Estimates for ideal, clean interfaces

Crystal & Functional & Remark & Ideal work of separation [J/m2] \\
\hline
rhombohedral NiS (101̄1) with a tetragonal Sn (100) overlayer & surrogate r2SCAN+rVV10 & - & 1.29 \\
orthorhombic Rb₂S₃ (010) with a marcasite-type CuSe₂ (010) overlayer & surrogate r2SCAN+rVV10 & this method failed a lab check: work of separation & 0.4 \\
I-4 Zr3Te(100) on P-6m2 MoP(10-10) & surrogate r2SCAN+rVV10 & - & 3.06 \\
I4/mmm In(001) on Cmcm HfSi2(021) & surrogate r2SCAN+rVV10 & - & 1.3 \\
I41/a SrZnF4(001) on P-4m2 AlInP2(100) [zincblende (110)] & surrogate r2SCAN+rVV10 & - & 1.22 \\
rhombohedral Y₂C (0001) with an orthorhombic Nb₂C (201) overlayer & surrogate r2SCAN+rVV10 & - & 2.76 \\
rhombohedral Ti₈C₅ (0001) with an orthorhombic FeB (001) overlayer & surrogate r2SCAN+rVV10 & - & 4.92 \\
trigonal SrSb₂O₆ (112̄0) with a fcc Co (100) overlayer & surrogate r2SCAN+rVV10 & this method failed a lab check: work of separation & 2.33 \\
monoclinic Ti₈Se₃ (001) with a CsCl-type LiTl (110) overlayer & surrogate r2SCAN+rVV10 & - & 1.69 \\
R-3m B6P(01-12) on P63/mmc MoTe2(0001) & surrogate r2SCAN+rVV10 & - & 0.56 \\
Ga(010) on YAlO3(100) (orthorhombic perovskite structure) & surrogate r2SCAN+rVV10 & this method failed a lab check: a work of adhesion's change between two substrates & 0.93 \\
orthorhombic AlGaN₂ (010) [wurtzite (10-10)] with a wurtz-stannite Cu₂HgSiSe₄ (110) overlayer & surrogate r2SCAN+rVV10 & - & 0.75 \\
rhombohedral RbHoSe₂ (101̄1) with an orthorhombic Ca₂SiO₄ (100) overlayer & surrogate r2SCAN+rVV10 & - & 0.78 \\
MnP-structured NiSi (111) with an Ir (111) overlayer & surrogate r2SCAN+rVV10 & this method has passed no lab check, and failed one on pairs that react & 4.37 \\
tetragonal MnPd (001) with a cubic V₃Sn (100) overlayer & surrogate r2SCAN+rVV10 & - & 3.81 \\
fcc Ac (100) with a hexagonal TaB₂ (0001) overlayer & surrogate r2SCAN+rVV10 & - & 3.14 \\
rhombohedral CdCN₂ (011̄2) with a hexagonal SrPd₅ (101̄0) overlayer & surrogate r2SCAN+rVV10 & this method failed a lab check: work of separation & 1.14 \\
I-42d CdSiAs2(110) on Cmcm SnSe(010) & surrogate r2SCAN+rVV10 & - & 0.34 \\
hexagonal GaN (112̄0) with a hexagonal Tb (101̄0) overlayer & surrogate r2SCAN+rVV10 & this method failed a lab check: work of separation & 3.05 \\
β-ThCl₄ (101) with a hexagonal PdTe (101̄0) overlayer & surrogate r2SCAN+rVV10 & this method failed a lab check: work of separation & 0.26 \\
rhombohedral ZnTiO₃ (0001) with a tetragonal WSi₂ (110) overlayer & surrogate r2SCAN+rVV10 & this method failed a lab check: work of separation & 1.17 \\
V-terminated aluminium diboride-structured VB₂ (0001) with a Ce (001) overlayer & surrogate r2SCAN+rVV10 & this method has passed no lab check, and failed one on pairs that react & 3.18 \\
monoclinic Ni₃Sn₄ (100) with an antiperovskite Ti₃InN (100) overlayer & surrogate r2SCAN+rVV10 & - & 3.36 \\
Pm-3m TiTc(111) on P-3m1 BaMg2Bi2(0001) & surrogate r2SCAN+rVV10 & this method failed a lab check: work of separation & 2.38 \\